Estimated by a model fitted to DFT

Within surrogate r²SCAN+rVV10, V$_2$C(111) covered by Sn(100) (remark: this method has passed no lab check, and failed one on pairs that react) is found to have an ideal work of separation of 2.5 J m⁻².

the TiAl(101)/SrCu$_2$O$_2$(100) interface was studied in surrogate r²SCAN+rVV10 (remark: this method failed a lab check: work of separation), where its ideal work of separation equals 2 J m⁻².

Within surrogate r²SCAN+rVV10, the LaGaO$_3$(001)/YScO$_3$(100) interface is found to have an ideal work of separation of 2.9 J m⁻².

Within surrogate r²SCAN+rVV10, Li(110) on TaN(10−10) (tungsten carbide structure) (remark: this method has passed no lab check, and failed one on pairs that react) is found to have an ideal work of separation of 2.1 J m⁻².

P63/mmc Ru2B3(10-12) on Pnma IrGe(011) was studied in surrogate r²SCAN+rVV10, where its ideal work of separation equals 3.4 J m⁻².

the PaAs(100)/TiO$_2$(100) (P4$_2$/mnm) interface was studied in surrogate r²SCAN+rVV10 (remark: this method failed a lab check: work of separation), where its ideal work of separation equals 1.7 J m⁻².

Within surrogate r²SCAN+rVV10, the SrZrN$_2$(10$\bar{1}$4)/RbTmS$_2$(10$\bar{1}$4) interface is found to have an ideal work of separation of 0.9 J m⁻².

P6/mmm BaAg5(0001) on P4/mmm CoPt(001) was studied in surrogate r²SCAN+rVV10, where its ideal work of separation equals 2.6 J m⁻².

the TaB$_2$(10$\bar{1}$1)/Mg$_3$Sb$_2$(10$\bar{1}$1) interface was studied in surrogate r²SCAN+rVV10 (remark: this method failed a lab check: work of separation), where its ideal work of separation equals 1 J m⁻².

the Hf$_5$Si$_3$(10$\bar{1}$0)/KNiF$_3$(100) interface was studied in surrogate r²SCAN+rVV10 (remark: this method failed a lab check: work of separation), where its ideal work of separation equals 1.5 J m⁻².

the fcc Co(111)/Cs$_2$P$_3$(111) interface was studied in surrogate r²SCAN+rVV10 (remark: this method failed a lab check: work of separation), where its ideal work of separation equals 1.4 J m⁻².

Within surrogate r²SCAN+rVV10, the TaSe$_3$(001)/Bi$_2$MgO$_6$(110) interface (remark: this method failed a lab check: work of separation) is found to have an ideal work of separation of 1.1 J m⁻².

the Cd(0001)/Ca$_2$Ge(011) interface was studied in surrogate r²SCAN+rVV10 (remark: this method failed a lab check: work of separation), where its ideal work of separation equals 1.1 J m⁻².

Within surrogate r²SCAN+rVV10, the CoSi(100)/Ba$_3$Nb$_2$O$_8$(0001) interface (remark: this method failed a lab check: work of separation) is found to have an ideal work of separation of 0.4 J m⁻².

Within surrogate r²SCAN+rVV10, the Bi$_2$Se$_3$(0001)/K$_2$HgO$_2$(110) interface is found to have an ideal work of separation of 0.3 J m⁻².

the Ag$_2$BaSnS$_4$(100)/SrCuAs(0001) interface was studied in surrogate r²SCAN+rVV10, where its ideal work of separation equals 1.1 J m⁻².

Within surrogate r²SCAN+rVV10, the ZrAl$_3$(001)/La$_2$O$_2$Te(102) interface (remark: this method failed a lab check: work of separation) is found to have an ideal work of separation of 1 J m⁻².

Within surrogate r²SCAN+rVV10, the Ta$_2$Se(001)/V$_2$AlC(0001) interface is found to have an ideal work of separation of 2.3 J m⁻².

Within surrogate r²SCAN+rVV10, Pmmn Cu3Sn(001) on Fm-3m SrF2(110) (remark: this method failed a lab check: work of separation) is found to have an ideal work of separation of 0.3 J m⁻².

the Ir(111)/HfSe$_2$(0001) interface was studied in surrogate r²SCAN+rVV10 (remark: this method failed a lab check: work of separation), where its ideal work of separation equals 1.1 J m⁻².

Fd-3m Si(100) on I4/mmm Ba4Sb2O(001) was studied in surrogate r²SCAN+rVV10, where its ideal work of separation equals 1.1 J m⁻².

Within surrogate r²SCAN+rVV10, the LaZn(110)/ferroelectric orthorhombic ZrO$_2$(110) interface (remark: this method failed a lab check: work of separation) is found to have an ideal work of separation of 2.7 J m⁻².

Im-3m Fe(110) on Pbcn Mo2C(010) was studied in surrogate r²SCAN+rVV10, where its ideal work of separation equals 4.6 J m⁻².

P63mc Ru7B3(0001) on P-3m1 ZrS2(0001) was studied in surrogate r²SCAN+rVV10 (remark: this method failed a lab check: work of separation), where its ideal work of separation equals 2.1 J m⁻².